Surrogate-model predictions

wurtzite AlN (P63mc), As on N's site next to a vacancy of N
functional: ML-predicted HSE06
remark: shallow levels aren't counted
location of ε(-1/-2) above the valence band edge: 5.37 eV

hexagonal La2O3 (P-3m1), C on O's site next to a vacancy of La
functional: ML-HSE06
remark: shallow levels aren't counted
position of the -1/-3 level above the VBM: 3.82 eV

diamond, first-neighbour pair formed by an interstitial Cl atom and the Ge-on-C substitution
functional: estimated HSE06
remark: shallow levels aren't counted
ε(0/-1) above the valence band maximum: 4.17 eV

monoclinic HfO2 (P21/c), extra Cu atom between lattice sites and an interstitial Co atom side by side
functional: estimated HSE06
remark: shallow levels aren't counted
+1/0 charge-state transition energy above the VBM: 4.7 eV

4H-SiC, one Te atom in place of a host C atom and Al at a site normally held by C on neighbouring sites
functional: ML-predicted HSE06
remark: shallow levels aren't counted
transition level for +3/+2 relative to the VBM: 0.31 eV

corundum (Al2O3), Zn on Al's site next to interstitial Mn
functional: surrogate HSE06
remark: shallow levels aren't counted
(+2/+1) level measured from the valence band maximum: 2.24 eV

quartz-type GeO2, molybdenum at a germanium site paired with sulfur replacing an oxygen atom
functional: estimated HSE06
remark: shallow levels aren't counted
transition level above valence band (+3/+2): 0.21 eV

monoclinic ZrO2, Nb occupying one Zr site paired with the Ta_Zr substitutional defect at nearest-neighbour distance
functional: surrogate HSE06
remark: shallow levels aren't counted
ε(+1/0) − E_V: 4.23 eV

bixbyite In2O3, complex of a C_O substitution and Cl at an O site
functional: surrogate HSE06
remark: shallow levels aren't counted
ε(+7/+5) above the valence band maximum: 1 eV

zinc-blende InP, Na on In's site next to Zr on In's site
functional: estimated HSE06
remark: shallow levels aren't counted
thermodynamic charge transition level (0/-1) from the valence band: 0.12 eV

anatase TiO2 (I41/amd), I on O's site next to interstitial Cr
functional: ML-predicted HSE06
remark: shallow levels aren't counted
ε(+4/+3) referenced to the valence band edge: 1.94 eV

alpha-quartz SiO2 (P3221), Se on O's site next to interstitial C
functional: ML-HSE06
remark: shallow levels aren't counted
+1/0 level relative to the VBM: 3.34 eV

bixbyite Y2O3, gallium atom occupying an yttrium site next to a Si_Y substitution
functional: ML-HSE06
remark: shallow levels aren't counted
ε(-2/-3) above the valence band maximum: 5.2 eV

SiGe, ordered as zinc blende (the real alloy is random), As on Ge's site next to interstitial O
functional: ML-predicted HSE06
remark: shallow levels aren't counted
location of ε(+1/-1) above the valence band edge: 1.09 eV

cubic ZnTe, Ca_Zn-Zr_Zn pair
functional: ML-estimated HSE06
remark: shallow levels aren't counted
+2/0 level, VBM-referenced: 1.29 eV

β-Ga2O3, substitutional lithium on the gallium sublattice next to interstitial nitrogen
functional: ML-predicted HSE06
remark: shallow levels aren't counted
+1/0 charge-state transition energy above the VBM: 1.46 eV

wurtzite GaN, Ag substituting for Ga and the H interstitial side by side
functional: ML-HSE06
remark: shallow levels aren't counted
thermodynamic +1/0 level above the valence band: 0.28 eV

Hf0.5Zr0.5O2 in hafnia's polar orthorhombic form, with Hf and Zr in alternate (001) planes, nearest-neighbor pair of a Zn_Hf substitution and Si on the Hf site
functional: ML-estimated HSE06
remark: shallow levels aren't counted
ε(0/-1) − E_V: 1.27 eV

zinc-blende CdTe (F-43m), Fe at an interstitial site with As occupying one Cd site as its nearest neighbour
functional: surrogate HSE06
remark: shallow levels aren't counted
energy of the 0/-1 transition above the valence band top: 1.27 eV

germanium, B_Ge-F_i complex
functional: ML-estimated HSE06
remark: shallow levels aren't counted
energy of the 0/-2 transition above the valence band top: 0.58 eV

hafnon, HfSiO4, B on the Hf sublattice adjacent to interstitial K
functional: surrogate HSE06
remark: shallow levels aren't counted
(0/-1) level measured from the valence band maximum: 5.69 eV

InGaZnO4 (P2/m), nearest-neighbour pair of substitutional Na on the Ga site and one Zn atom in place of a host O atom, an ordered alloy
functional: ML-estimated HSE06
remark: shallow levels aren't counted
ε(+2/+1) − E_V: 1.94 eV

rock-salt MgO, vacancy on the O site beside a vacant Mg site
functional: ML-HSE06
remark: shallow levels aren't counted
transition level above valence band (+1/0): 0.41 eV

cuprite Cu2O, complex of a C atom at an interstitial site and an extra, interstitial Cl atom
functional: ML-predicted HSE06
remark: shallow levels aren't counted
thermodynamic +1/0 level above the valence band: 1.05 eV